Output of a DFT surrogate for materials that may not exist

With ML-r2SCAN+rVV10, without spin-orbit coupling, averaged at 300 K, over all directions, we obtain for monoclinic Cs$_{2}$PbPoSe [P2$_{1}$/m, monoclinic] an avg. m$_{h}$* of 0.68 m0. Calculations on Sr11TcTe3Se3O7 [P41] with ML-r2SCAN+rVV10 yield a hole mass of 8.4 m0. With ML-r²SCAN, we obtain for monoclinic Bi$_{2}$NiScO$_{6}$ [Pc, monoclinic] a hole mass of 5.9 m0. With ML-r²SCAN, we obtain for K14TlY10Sc5S30 [C2/m] a hole mass of 1.59 m0. Calculations on orthorhombic Rb$_{2}$ZnGe$_{2}$S$_{6}$ [C222$_{1}$, orthorhombic] with ML-r²SCAN yield a hole mass of 2.11 m0. With ML-r2SCAN+rVV10, we obtain for rhombohedral NaErSe$_{2}$ [R-3m, rhombohedral] a hole mass of 0.75 m0. With ML-r²SCAN, we obtain for monoclinic Sm$_{2}$(CN$_{2}$)$_{3}$ [C2/m, monoclinic] a hole mass of 1.54 m0. With ML-r2SCAN+U, we obtain for monoclinic MnSnF$_{4}$ [C2/c, monoclinic] a hole mass of 4.6 m0. Calculations on monoclinic NH$_{4}$Co(HCO$_{2}$)Br$_{2}$ [C2/c, monoclinic] with ML-r2SCAN+U+rVV10 yield a hole mass of 5.2 m0. Calculations on orthorhombic Sr$_{2}$MgAs$_{2}$ [Ibam, orthorhombic] with ML-r2SCAN+rVV10 yield a hole mass of 0.62 m0. With ML-r2SCAN+rVV10, we obtain for cubic Rb$_{2}$ReBr$_{6}$ [Fm-3m, cubic] a hole mass of 1.91 m0. Calculations on orthorhombic MgBeTe$_{2}$ [Pmc2$_{1}$, orthorhombic] with ML-r2SCAN+rVV10 yield a hole mass of 0.64 m0. Calculations on triclinic Ti$_{3}$V$_{2}$SiSe$_{3}$O$_{6}$ [P-1, triclinic] with ML-r2SCAN+U yield a hole mass of 4.4 m0. Calculations on rhombohedral FrRb$_{3}$BiI$_{3}$Cl$_{4}$ [R-3, rhombohedral] with ML-r2SCAN+rVV10 yield a hole mass of 8.6 m0. With ML-r2SCAN+U, we obtain for Sr2AlAsO5 [Ima2] a hole mass of 2.63 m0. Calculations on Cs3KSn4Br8F4 [P21/m] with ML-r²SCAN yield a hole mass of 2.04 m0.